Surrogate-model predictions

Formula; Symmetry; System; Functional; Result
monoclinic ZrO2; P21/c; Nb on Zr's site next to Ta on Zr's site; ML-estimated HSE06; binding energy for Nb_Zr(-1) + Ta_Zr(0) → Nb_Zr–Ta_Zr(-1) 0.09 eV
bixbyite In2O3; Ia-3; Al on In's site next to interstitial N; surrogate HSE06; reaction energy gain for Al_In(+1) + N_i(+2) → Al_In–N_i(+3) 0.86 eV
monoclinic Ga2O3; -; substitutional Be on the Ga site in the first coordination shell of the Ni_i defect; ML-predicted HSE06; pair binding energy at total charge 0 1.06 eV
InGaZnO4; P2/m; first-neighbour pair formed by Ta occupying one Zn site and one Mn atom in place of a host Zn atom, an ordered alloy; surrogate HSE06; complex binding energy with E_F at the valence band's top -1.21 eV
silicon; -; Te-on-Si substitution adjacent to the Fe_i defect; ML-estimated HSE06; binding energy with the Fermi level at the conduction band's bottom 0.43 eV
α-quartz SiO2; -; Lu-on-Si substitution as a nearest neighbour of an empty Si lattice site; ML-predicted HSE06; binding energy (positive if they attract) (between neutral defects) 3.47 eV
wurtzite GaN; -; Ti substituting for Ga beside a Se_N substitution; surrogate HSE06; binding energy (positive if they attract) (Se_N(+1) + Ti_Ga(0) → Se_N–Ti_Ga(+1)) 0.31 eV
litharge-type SnO; -; Hf on the Sn sublattice adjacent to substitutional Ta on the Sn site; surrogate HSE06; binding energy (Fermi level at the valence band's top) 0.07 eV
SiGe, ordered as zinc blende (the real alloy is random); -; complex of the H-on-Ge substitution and one H atom in an interstitial position at nearest-neighbour separation; surrogate HSE06; binding energy, neutral complex from neutral partners 2.39 eV
sinoite (Si2N2O); -; Ti_Si substitutional defect with the C_N substitutional defect as its nearest neighbour; ML-predicted HSE06; complex binding energy, C_N(-1) + Ti_Si(0) → C_N–Ti_Si(-1) 0.07 eV
rutile TiO2; P42/mnm; first-neighbour pair formed by the Ni interstitial and the Be interstitial; ML-estimated HSE06; binding energy (positive if they attract) (Be_i(+2) + Ni_i(+1) → Be_i–Ni_i(+3)) -0.02 eV
HfO2; Pca21; Ti at a site normally held by Hf as a nearest neighbour of one W atom in place of a host Hf atom; estimated HSE06; binding energy (attraction positive) for Ti_Hf(-1) + W_Hf(0) → Ti_Hf–W_Hf(-1) 0.08 eV
α-quartz GeO2; P3121; first-neighbour pair formed by the Si-on-Ge substitution and the C-on-O substitution; ML-predicted HSE06; complex binding energy for total charge -2 -0.14 eV
HfZrO4; Pc; interstitial Fe paired with an interstitial Mn atom at nearest-neighbour distance, an ordered alloy; ML-estimated HSE06; binding energy (positive if they attract) (Fermi level at mid-gap) 0.26 eV
4H-SiC; -; substitutional iron on the carbon sublattice next to scandium at a silicon site; surrogate HSE06; equilibrium binding energy at mid-gap 0.9 eV
2H-MoS2; P63/mmc; nearest-neighbor pair of Y on the Mo site and Li in place of one Mo atom; ML-estimated HSE06; fixed-charge binding energy for Li_Mo(0) + Y_Mo(-1) + h⁺ → Li_Mo–Y_Mo(0) 1.25 eV
periclase (MgO); -; complex of Hf substituting for Mg and a H atom at an interstitial site; ML-predicted HSE06; binding energy at E_F = the valence band's top -0.85 eV
A-type La2O3; -; B on La's site next to Te on O's site; surrogate HSE06; binding energy in the neutral charge state 1.91 eV
α-Al2O3; -; interstitial K atom and C occupying one O site on neighbouring sites; surrogate HSE06; complex binding energy for total charge 0 0.99 eV
hexagonal BN; -; C on B's site next to Cl on N's site; ML-HSE06; binding energy (positive if they attract) (C_B(+1) + Cl_N(+1) → C_B–Cl_N(+2)) 0.35 eV
hafnon, HfSiO4; -; Cd substituting for Hf adjacent to Al at a site normally held by Hf; estimated HSE06; binding energy (positive if they attract) (Al_Hf(-1) + Cd_Hf(-1) → Al_Hf–Cd_Hf(-2)) 0.14 eV
cuprite Cu2O; -; nearest-neighbour pair of an extra Li atom between lattice sites and Cd at a site normally held by Cu; ML-predicted HSE06; energy lowering upon pairing, Cd_Cu(+1) + Li_i(+1) → Cd_Cu–Li_i(+2) -0.34 eV
diamond (C); -; C_i-K_i complex; ML-HSE06; reaction energy gain for C_i(0) + K_i(+1) → C_i–K_i(+1) 1.39 eV
diamond-cubic Ge; -; Fe interstitial beside Mg replacing a Ge atom; surrogate HSE06; binding energy evaluated at mid-gap 0.88 eV